ML estimates for materials that may not exist (not simulated directly)

We ran ML-r2SCAN+rVV10 on Ge9Mg8 in P4/m and found that its shear modulus of elasticity is 22.4 GPa. We ran ML-r2SCAN on PdIrO4 in #12 and found that its shear modulus of elasticity is 54 GPa. When LaBiZnO4 in Pca21 is calculated with ML-r2SCAN+rVV10, the shear modulus of elasticity is 37.9 GPa. We ran ML-r2SCAN on Zr4BiSbAs2 in #187 and found that its shear modulus of elasticity is 61 GPa. When CaSi2O5 in Cmcm is calculated with ML-HSE06, the shear modulus of elasticity is 86 GPa. We ran ML-r2SCAN on BaSrNi2BAsN in #99 and found that its shear modulus of elasticity is 40.4 GPa. We ran ML-r2SCAN on YRu3Ti2 in P6/mmm and found that its shear modulus of elasticity is 55 GPa. We ran ML-r2SCAN+rVV10 on Sb2POF13 in #14 and found that its shear modulus of elasticity is 7.7 GPa. When ScZn2Si2 in #3 is calculated with ML-r2SCAN, the shear modulus of elasticity is 48.4 GPa. We ran ML-r2SCAN on CaMnZnP2 in #14 and found that its shear modulus of elasticity is 44.1 GPa. When Mo13Cr3 in #38 is calculated with ML-r2SCAN, the shear modulus of elasticity is 118 GPa. We ran ML-r2SCAN on Sc2Ir3Bi in #164 and found that its shear modulus of elasticity is 45.8 GPa.